Estimates for ideal, clean interfaces

Crystal	Functional	Remark	Interfacial work of separation [J m⁻²]
film of YCo5(10-10) (P6/mmm) on MoO3(100) (Pnma)	surrogate r2SCAN+rVV10	this method failed a lab check: work of separation	3.15
film of ZrSi2(021) (Cmcm) on AlInP2(100) (P-4m2) [zincblende (110)]	surrogate r2SCAN+rVV10	this method failed a lab check: work of separation	1.38